{"compound": "Mg₂CoReB₂", "space_group": "I4̄3m, no. 217", "system": "(211) face", "method": "ML-r2SCAN", "vacuum work function [eV]": 3.98}
{"compound": "Li₃MgGa₂", "space_group": "P6₃/mmc, no. 194", "system": "(101̄0) face", "method": "ML-r2SCAN", "vacuum work function [eV]": 3.14}
{"compound": "SrRhGa₁₁", "space_group": "C2/m, no. 12", "system": "(001) face", "method": "ML-r2SCAN", "vacuum work function [eV]": 3.76}
{"compound": "SrAu₁₀Zn₂", "space_group": "Fmmm, no. 69", "system": "(101) face", "method": "ML-r2SCAN", "vacuum work function [eV]": 4.45}
{"compound": "MgZrRhGa", "space_group": "F4̄3m, no. 216", "system": "(100) face", "method": "ML-r2SCAN", "vacuum work function [eV]": 3.51}
{"compound": "La₁₂Ni₆Mg", "space_group": "Im3̄, no. 204", "system": "(321) face", "method": "ML-r2SCAN", "vacuum work function [eV]": 2.80}
{"compound": "ZrNb₂Te₆", "space_group": "C2/m, no. 12", "system": "(311) face", "method": "ML-r2SCAN+D4", "vacuum work function [eV]": 4.87}
{"compound": "Hf₃ZrSc₂In₆P₁₂", "space_group": "P3m1, no. 156", "system": "(112̄0) face", "method": "ML-r2SCAN", "vacuum work function [eV]": 4.37}